The following values are all machine-learning estimates of the named functional's results, rather than calculations or measurements. Some random noise has been added.

Going by ML-r2SCAN, the impurity-modified work of separation for an overlayer of Sn(100) on δ-MoN-type MoN(0001) with O at a coverage of 0.67 ML at the buried interface (remark: not checked against measurements) should be about 0.9 J/m².
For the Ca-Co pair (Ca(Si)–Coᵢ) in zinc blende SiGe (F-43m, modeled as an ordered alloy), the binding energy (positive if they attract) (between neutral defects) at the ML-HSE06 level of theory is 1.76 eV.
Next is WSe2 monolayer in which the Se monovacancy has captured an adsorbed Zn atom, where ML-HSE06 puts the neutral complex binding energy at 2.77 eV.
For the relaxed separation work for Ir(111) bonded to ZrO2(111) (baddeleyite type) with O at a dose of 9.1e14 cm^-2 in between (remark: this method failed a lab check: a work of adhesion's change between two substrates), the ML-r2SCAN+rVV10 value is about 0.7 J/m².
Here the total neutral-cluster binding energy for a vacant site bordered by one S and two Zn in substitutional positions in Si is given by ML-HSE06 as about 6.33 eV.
With exchange and correlation described by ML-r2SCAN, the best-site segregation energy (interface minus semiconductor interior) for one N atom in an interstitial position where Dy0.9Si0.1O1.55 meets SiGe(100) (remark: an idealized interface; a learned potential made the glass) is about -1.29 eV.
Within ML-HSE06, the binding energy Eb (positive if bound) for neutral defects for beryllium on the silicon site paired with gold on the silicon site (Be_Si–Au_Si) in zinc-blende Si0.5Ge0.5 (No. 216, compositionally ordered alloy) comes to about 0.89 eV.
If you need the binding energy (positive if they attract) (between neutral defects) for a silver interstitial defect next to vanadium at the zinc position in zinc-blende ZnS (F$\bar{4}$3m, #216), ML-HSE06 gives 0.7 eV.
